Rough figures, taken from calculations and perturbed at random.

Approximate r²SCAN | Al on Si's site next to Al on Si's site in α-quartz SiO2 (P3221) | binding energy (energy cost of separating the pair) for Al_Si′ + Al_Si′ → (Al_Si–Al_Si)′′ | -1.45 eV
What does approximate HSE06 give for the binding energy (energy cost of separating the pair) for neutral defects of the Oᵢ-Oᵢ associate in monoclinic zirconium oxide (remark: O_i–O_i(0) is lower with its parts further apart)? 0.15 eV.
[approximate r²SCAN] The maximum E_saddle among steps that move the dopant for B migration by the vacancy mechanism in GaAs (F-43m, zinc-blende, on Ga's site, paired with a vacancy of Ga, charge -3) is 2.76 eV.
We consider N on As's site next to interstitial Li in zinc-blende GaAs (F-43m) (remark: the host may rearrange around N_As–Li_i(-1)), for which the approximate HSE06 binding energy (energy cost of separating the pair) for N_As× + Liᵢ• + 2 e⁻ → (N_As–Liᵢ)′ is 0.1 eV.
In approximate r²SCAN, the binding energy (energy cost of separating the pair) for B_Si′ + v_C•• → (B_Si–v_C)• associated with the B_Si-v_C associate in 4H-carborundum (No. 186) is about 2.28 eV.
Here the separation work for perovskite YScO₃ (110)/monoclinic ScAl₃N₄ (010) [wurtzite (11-20)] is given by approximate r²SCAN+rVV10 as about 2.67 J/m².
Next is the Fᵢ-Hᵢ associate in germanium, where approximate HSE06 puts the binding energy (energy cost of separating the pair) for neutral defects at about 1.38 eV.
Evaluating the binding energy (energy cost of separating the pair) for Cu_Zn× + S_O× → (Cu_Zn–S_O)× for Cu on Zn's site next to S on O's site in wurtzite ZnO (P63mc) (remark: Cu_Zn–S_O can rearrange into a lower defect) with approximate HSE06 gives about 0.0 eV.
Approximate r²SCAN puts the E_mig within the (0 0 1) plane for gallium interstitial migration in bulk 2H-tungsten(IV) sulfide (No. 194, q = +1) (remark: r2SCAN's barrier changed by -0.15 eV from the smaller supercell to the larger, so it may not be converged in the cell's size) at about 2.0 eV.
Going by approximate r²SCAN, the E(solute at interface) − E(solute in bulk GaN) for P in place of N at the interface of Al0.25Ga0.75N on GaN(0001) (2.85×10¹⁴ per cm²) should be about -0.01 eV.
The short answer is that the approximate HSE06 binding energy (energy cost of separating the pair) for neutral defects for the F_O-v_O associate in alpha-tin(II) oxide is -0.26 eV.
With the approximate HSE06 functional, the (1-/0) acceptor level below the conduction band for B on Si's site next to Pt on Si's site in diamond cubic Si (Fd-3m) works out to about -0.1 eV.
The approximate r²SCAN data give the vacancy formation energy for diffusion of the Mg_Al-v_Al complex in aluminium as 0.7 eV.
Question: For the La_Zr-Mg_Zr associate in monoclinic zirconium oxide (No. 14) (remark: the host may rearrange around La_Zr–Mg_Zr(-1)), what is the binding energy (energy cost of separating the pair) for La_Zr′ + Mg_Zr× → (La_Zr–Mg_Zr)′ in approximate HSE06? Answer: 0.52 eV.
We consider HfS3 on BiITe (remark: this method failed a lab check: barrier for holes), for which the approximate r²SCAN+rVV10 with HSE06 band edges VBO (bottom layer − the top layer) is about 0.60 eV.
